Machine-learning estimates, not calculations

With ML-estimated HSE06, we obtain for the beryllium–magnesium complex (Be_{In}–Mg_{In}) in InGaZnO4 (space group P2/m) (alloy with ordered site occupancy) (remark: shallow levels aren't counted) a transition level below conduction band (0/-1) of 2.11 eV.
With ML-HSE06, we obtain for the nickel–sulfur complex (Ni_{C}–S_{C}) in 4H-SiC (remark: shallow levels aren't counted) a transition level below conduction band (+3/+2) of 2.75 eV.
With surrogate HSE06, we obtain for the nickel–nickel complex (Ni_{i}–Ni_{i}) in zincblende Si0.5Ge0.5 (alloy with ordered site occupancy) (remark: shallow levels aren't counted) a transition level below conduction band (+1/0) of 1.03 eV.
Calculations on the silver–yttrium complex (Ag_{Hf}–Y_{Hf}) in monoclinic HfO2 (space group P21/c) with surrogate HSE06 (remark: shallow levels aren't counted) yield a transition level below conduction band (-1/-2) of 4.44 eV.
Calculations on K on Cu's site next to Y on Cu's site in Cu2O (space group Pn-3m) with surrogate HSE06 (remark: shallow levels aren't counted) yield a transition level below conduction band (+2/+1) of 0.77 eV.
With ML-HSE06, we obtain for Cu on Zn's site next to interstitial Cl in wurtzite ZnO (space group P63mc) (remark: shallow levels aren't counted) a transition level below conduction band (+1/0) of 0.69 eV.
Calculations on interstitial Cu next to interstitial N in 2H-WS2 (space group P63/mmc) with surrogate HSE06 (remark: shallow levels aren't counted) yield a transition level below conduction band (+1/0) of 1.36 eV.
Calculations on the lithium–phosphorus complex (Li_{W}–P_{W}) in 2H-WSe2 with estimated HSE06 (remark: shallow levels aren't counted) yield a transition level below conduction band (-2/-3) of 0.38 eV.
With ML-predicted HSE06, we obtain for a substitutional bismuth atom next to an interstitial vanadium atom in diamond cubic Si (remark: shallow levels aren't counted) a transition level below conduction band (+2/+1) of 0.57 eV.
With ML-predicted HSE06, we obtain for the zirconium–zirconium complex (Zr_{Zn}–Zr_{Zn}) in zincblende ZnS (remark: shallow levels aren't counted) a transition level below conduction band (+4/+2) of 2.13 eV.
Calculations on the barium–magnesium complex (Ba_{Ga}–Mg_{Ga}) in beta-Ga2O3 (space group C2/m) with ML-estimated HSE06 (remark: shallow levels aren't counted) yield a transition level below conduction band (-1/-2) of 2.32 eV.
Calculations on F on O's site next to interstitial Li in theta-Al2O3 (space group C2/m) with surrogate HSE06 (remark: shallow levels aren't counted) yield a transition level below conduction band (+2/0) of 1.49 eV.
With ML-predicted HSE06, we obtain for the lanthanum–vacancy complex (La_{B}–V_{B}) in hexagonal BN (remark: shallow levels aren't counted) a transition level below conduction band (+2/+1) of 5.19 eV.
Calculations on Ga on N's site next to interstitial Fe in wurtzite GaN (space group P63mc) with surrogate HSE06 (remark: shallow levels aren't counted) yield a transition level below conduction band (+1/0) of 1.19 eV.
With ML-predicted HSE06, we obtain for an iron atom occupying an aluminum lattice site next to an interstitial vanadium atom in wurtzite AlN (space group P63mc) (remark: shallow levels aren't counted) a transition level below conduction band (+1/0) of 2.43 eV.